formula  space group  method  predicted least direct gap [eV]
Cu(NO3)2  Pa-3  ML-HSE06 hybrid DFT  4.29
NaRbF$_{6}$  R-3  ML-r2SCAN meta-GGA  2.27
C$_{9}$H$_{9}$BrO  P2$_{1}$/c  ML-HSE06 hybrid DFT  4.11
BaAgLiTiTe$_{4}$  P3$_{1}$  ML-HSE06 hybrid DFT  1.72